Learned estimates of DFT results for possibly hypothetical materials:

[ML-DFT (r2SCAN)] amorphous Si85Ta15 oxynitride with 10% N (remark: a learned potential made the glass): predicted Eg (with band tails) = 2.99 eV
[ML-r²SCAN+rVV10] InAl2N3 (space group Cm): predicted bandgap = 2.36 eV
[ML-DFT (r2SCAN)] GaB26As27 (116) surface (space group I-4m2): ionization potential = 5.25 eV
[ML-DFT (r2SCAN)] Mg4Al2Te7 (space group P2_1): effective mass (holes) = 1.51 mₑ
[ML-r²SCAN+rVV10] non-crystalline antimony-sulfur (66 at.% Sb and 34 at.% S) (remark: a learned potential made the glass): density (d) = 5.13 g/cm³
[ML-r²SCAN+rVV10] PbTiO3(100) [P4mm] on TaVO5(010) [Pnma] (remark: this method failed a lab check): W_sep = 1.23 J/m²
[ML-DFT (r2SCAN)] LiSrOF (001) surface (space group Pnma), from the bulk band edges: ionization potential = 4.97 eV
[ML-DFT (r2SCAN)] Mg2In3VS8 (space group R-3m) (remark: without LO-TO splitting): top zone-centre optical mode = 365 cm⁻¹
[ML-r²SCAN+rVV10] amorphous P54Si24Ni22 oxide (remark: a learned potential made the glass): density (d) = 2.76 g/cm³
[ML-r²SCAN+rVV10] Al2O3(0001) [R-3c] on AgLaOS(001) [P4/nmm], fit 4 (remark: this method failed a lab check): W_sep = 1.42 J/m²
[ML-DFT (r2SCAN)] amorphous SiO2/HfO2 with an oxide layer of 75% Ho and 25% Dy (remark: a learned potential made the glass; this method failed a lab check; the HfO2 is largely crystalline): Vth shift = -0.352 V
[ML-r²SCAN+rVV10] LiNd2S3 (space group Immm): formation energy = -2.19 eV per atom
[ML-DFT (r2SCAN)] ZnSn2S4 (space group C2): predicted bandgap = 0.96 eV
[ML-DFT (r2SCAN)] PrMnCoSi2 (space group I-4m2): shear modulus G = 79 GPa
[ML-DFT (r2SCAN)] Zr3BiO (space group Cmcm), (010) surface: work function φ = 3.86 eV
[ML-DFT (r2SCAN)] Ra (space group Im-3m), dilute Ti impurity: enthalpy of dissolution of the solute from its elemental form = 1.40 eV
[ML-DFT (r2SCAN)] NbIr on Ga2AsP(001): interface energy = 0.89 J/m²
[ML-r²SCAN+rVV10] amorphous Sc38Hf30Ta20Zn12 oxide (remark: a learned potential made the glass): per-atom formation energy = -3.41 eV per atom
[ML-r²SCAN+rVV10 with HSE06 band edges] NbC(100) contact to ML PtTe2 (remark: this method failed a lab check): ΦBn = 0.50 eV
[ML-r²SCAN+rVV10] CrI2Cl (space group C2/m): bulk elastic modulus = 17.6 GPa
[an ML model of a learned potential] amorphous Ge61Mg34Y5 oxide: mass per unit volume = 3.60 g/cm³
[ML-DFT (r2SCAN)] BaMgGa2NiAu8 (space group I-42m): plasma energy = 4.00 eV
[ML-r²SCAN on a learned potential's paths] PdCu (space group P4/mmm), Pd migration by the interstitial mechanism, path: the easiest: diffusion energy barrier = 0.31 eV
[ML-r²SCAN+rVV10] amorphous Si46B27Hf27 oxynitride with 11% N (remark: a learned potential made the glass): density (d) = 4.14 g/cm³